Properties predicted by machine learning for materials that may not exist.

Formula & Symmetry & Method & Average linear CTE at room temperature (r2SCAN) [ppm/°C] \\
\hline
Ga$_2$MoO$_6$ (gallium molybdenum oxide) & P2/c & ML-r2SCAN, quasi-harmonic to first order & 8 \\